# Surrogate-model predictions for known or invented materials (not calculations)

A (100) slab of NaHgPO4 in Cmcm (from the bulk band edges) was studied in ML-r²SCAN, where its ionization energy equals 6.87 eV.
A (101) slab of MgAgF3 in Pnma (from the bulk band edges) was studied in ML-r²SCAN, where its ionization energy equals 6.59 eV.
Within ML-HSE, a (0001) slab of FeTmTeO6 in P312 (from the bulk band edges) (remark: 4f levels left out) is found to have an ionization energy of 8.77 eV.
Within ML-HSE, a (10-1) slab of Tl2OsO5 in P2_1/c (from the bulk band edges) is found to have an ionization energy of 6.16 eV.
Within ML-HSE, the (010) surface of SrLaCuTe2S in Cmcm (from the bulk band edges) is found to have an ionization energy of 3.78 eV.
A (010) slab of Ga2OF4 in Cc (from the bulk band edges) was studied in ML-r²SCAN, where its ionization energy equals 9.75 eV.
A (010) slab of iron(II) bromide in Pnnm (from the bulk band edges) was studied in ML-HSE, where its ionization energy equals 6.67 eV.
Within ML-r²SCAN, the (0001) surface of RbKCeF6 in P-31c (from the bulk band edges) is found to have an ionization energy of 7.64 eV.
A (001) slab of Nd3DyMo8O30 in P-1 (from the bulk band edges) was studied in ML-HSE (remark: 4f levels left out), where its ionization energy equals 9.33 eV.
Within ML-HSE, a (001) slab of Dy3GaO6 in Cmc2_1 (from the bulk band edges) (remark: 4f levels left out) is found to have an ionization energy of 6.44 eV.
The (100) surface of CsSc4TiCu3Se4S6 in P-1 (from the bulk band edges) was studied in ML-r²SCAN+rVV10, where its ionization energy equals 3.99 eV.
Within ML-HSE, a (0001) slab of BaCu2S2 in P-3m1 (from the bulk band edges) is found to have an ionization energy of 4.86 eV.
A (001) slab of HgInGaSe2S2 in C2 (from the bulk band edges) was studied in ML-r²SCAN, where its ionization energy equals 6.17 eV.
Within ML-r²SCAN, a (105) slab of K2CdSnO4 in I-4 (from the bulk band edges) is found to have an ionization energy of 4.93 eV.
A (210) slab of Rb2K2ZrPo4 in Pnma (from the bulk band edges) was studied in ML-HSE, where its ionization energy equals 4.40 eV.
Within ML-r²SCAN, a (100) slab of Gd3AlCd6Se4S8 in P-1 (from the bulk band edges) is found to have an ionization energy of 6.02 eV.
A (100) slab of AgPS3 in P4_2/mnm (from the bulk band edges) was studied in ML-r²SCAN, where its ionization energy equals 6.02 eV.
Within ML-HSE, a (110) slab of AgNb2O6 in Pbcn (from the bulk band edges) is found to have an ionization energy of 7.87 eV.
Within ML-HSE, a (001) slab of Fr4Ir2OCl10 in I4/mmm (from the bulk band edges) is found to have an ionization energy of 5.76 eV.
A (110) slab of barium sulfide in Pm-3m (from the bulk band edges) was studied in ML-HSE, where its ionization energy equals 4.38 eV.
Within ML-r²SCAN+U, a (001) slab of α-BaCaAlF7 (from the bulk band edges) is found to have an ionization energy of 7.73 eV.
Within ML-HSE, the (110) surface of RhAsO4 in I41md (from the bulk band edges) is found to have an ionization energy of 7.70 eV.
Within ML-HSE, a (011) slab of Pd3P4S2 in Pbca (from the bulk band edges) is found to have an ionization energy of 5.95 eV.
A (21-34) slab of La4Sb3F3 in R-3m (from the bulk band edges) was studied in ML-r²SCAN+rVV10, where its ionization energy equals 3.62 eV.